Estimated by a model fitted to DFT

We ran ML-predicted r²SCAN+rVV10 on rhombohedral Y$_{2}$C(0001) grown on trigonal Ce$_{2}$N$_{2}$Se(01-11) (remark: this method failed a lab check: work of separation) and found that its interface separation energy is 2.18 J m⁻².

When orthorhombic CuTe(001) grown on cubic Li$_{3}$Sb(111) is calculated with ML-predicted r²SCAN+rVV10 (remark: this method failed a lab check: work of separation), the interface separation energy is 0.55 J m⁻².

When orthorhombic BaSiO$_{3}$(001) grown on orthorhombic CuSbS$_{2}$(001) is calculated with ML-predicted r²SCAN+rVV10, the interface separation energy is 0.4 J m⁻².

When orthorhombic ZrGe$_{2}$(010) grown on orthorhombic BiTi$_{8}$O$_{7}$(010) is calculated with ML-predicted r²SCAN+rVV10, the interface separation energy is 2.02 J m⁻².

We ran ML-predicted r²SCAN+rVV10 on tetragonal LaOCl(001) grown on tetragonal TeO$_{2}$(101) and found that its interface separation energy is 0.26 J m⁻².

We ran ML-predicted r²SCAN+rVV10 on fcc Cu(111) grown on half-Heusler YNiSb(100) (remark: this method failed a lab check: work of separation) and found that its interface separation energy is 2.17 J m⁻².

When tetragonal ZnSnP$_{2}$(110) grown on cubic CaSe(100) is calculated with ML-predicted r²SCAN+rVV10, the interface separation energy is 0.41 J m⁻².

We ran ML-predicted r²SCAN+rVV10 on cubic TaN(100) grown on cubic Rb$_{2}$SnCl$_{6}$(100) (remark: this method failed a lab check: work of separation) and found that its interface separation energy is 0.41 J m⁻².

When fcc Al(110) grown on rhombohedral Sb(01-15) is calculated with ML-predicted r²SCAN+rVV10, the interface separation energy is 0.91 J m⁻².

When rhombohedral Zr$_{3}$O(11-23) grown on tetragonal YSi$_{2}$(103) is calculated with ML-predicted r²SCAN+rVV10, the interface separation energy is 3.06 J m⁻².

When Pt(001) on PbWO$_{4}$(101) is calculated with ML-predicted r²SCAN+rVV10 (remark: this method failed a lab check: a work of adhesion's change between two substrates), the work of interfacial separation per unit area is 0.85 J m⁻².

We ran ML-predicted r²SCAN+rVV10 on P63/mmc AuSn(0001) on Cmce Ga(100) and found that its interface separation energy is 1.84 J m⁻².

When cubic KCl(110) grown on α-Li$_{3}$N(10-10) is calculated with ML-predicted r²SCAN+rVV10, the interface separation energy is 0.35 J m⁻².

We ran ML-predicted r²SCAN+rVV10 on tetragonal Ta$_{2}$Ni(101) grown on orthorhombic ScSi(001) and found that its interface separation energy is 3.58 J m⁻².

When fluorite-type PtIn$_{2}$(111) grown on orthorhombic SnS(100) is calculated with ML-predicted r²SCAN+rVV10 (remark: this method failed a lab check: work of separation), the interface separation energy is 0.7 J m⁻².

When Pnma CaSnO3(010) on Fm-3m CaF2(110) is calculated with ML-predicted r²SCAN+rVV10, the interface separation energy is 1.19 J m⁻².

When cubic HoTe(100) grown on hexagonal AuSn(10-11) is calculated with ML-predicted r²SCAN+rVV10, the interface separation energy is 1.45 J m⁻².

When I4/mmm Gd2BiO2(001) on Pna21 MgGeN2(100) is calculated with ML-predicted r²SCAN+rVV10 (remark: this method failed a lab check: work of separation), the interface separation energy is 2.52 J m⁻².

We ran ML-predicted r²SCAN+rVV10 on hexagonal Hf$_{3}$Al$_{3}$C$_{5}$(0001) grown on rhombohedral CuAlO$_{2}$(11-20) (remark: this method failed a lab check: work of separation) and found that its interface separation energy is 2.13 J m⁻².

We ran ML-predicted r²SCAN+rVV10 on hexagonal MnTe(0001) grown on hexagonal MoS$_{2}$(0001) and found that its interface separation energy is 0.21 J m⁻².

When AgMg(110) on Sb$_{2}$O$_{3}$(100) is calculated with ML-predicted r²SCAN+rVV10 (remark: this method failed a lab check: a work of adhesion's change between two substrates), the work of interfacial separation per unit area is 0.3 J m⁻².

When R-3m BaTiF6(01-12) on Fd-3m C(100) is calculated with ML-predicted r²SCAN+rVV10, the interface separation energy is 0.38 J m⁻².

We ran ML-predicted r²SCAN+rVV10 on rhombohedral BiAlO$_{3}$(11-20) grown on cubic K$_{2}$Se(110) and found that its interface separation energy is 1 J m⁻².

When orthorhombic Bi$_{2}$TeO$_{6}$(010) grown on orthorhombic Sb$_{2}$S$_{3}$(100) is calculated with ML-predicted r²SCAN+rVV10, the interface separation energy is 0.45 J m⁻².

When R-3 MgPSe3(0001) on Fddd SrN6(001) is calculated with ML-predicted r²SCAN+rVV10, the interface separation energy is 0.16 J m⁻².

We ran ML-predicted r²SCAN+rVV10 on cubic GaSb(100) grown on tetragonal SrS$_{2}$(112) and found that its interface separation energy is 0.67 J m⁻².

We ran ML-predicted r²SCAN+rVV10 on orthorhombic ScSi(010) grown on trigonal La$_{2}$O$_{3}$(01-11) (remark: this method failed a lab check: work of separation) and found that its interface separation energy is 1.66 J m⁻².

We ran ML-predicted r²SCAN+rVV10 on RuAl(110) on PtSi(210) (MnP structure) (remark: this method has passed no lab check, and failed one on pairs that react) and found that its work of interfacial separation per unit area is 3.11 J m⁻².

We ran ML-predicted r²SCAN+rVV10 on SiO$_{2}$(100) (I-42d) grown on layered LiNbO$_{2}$(0001) and found that its interface separation energy is 1.27 J m⁻².

We ran ML-predicted r²SCAN+rVV10 on marcasite-type NiSb$_{2}$(010) grown on tetragonal TaO$_{2}$(100) and found that its interface separation energy is 0.92 J m⁻².

We ran ML-predicted r²SCAN+rVV10 on cubic ZrO$_{2}$(110) grown on orthorhombic Cs$_{2}$P$_{3}$(100) and found that its interface separation energy is 0.52 J m⁻².

We ran ML-predicted r²SCAN+rVV10 on cubic BaTe(100) grown on tetragonal BaS$_{3}$(001) and found that its interface separation energy is 0.36 J m⁻².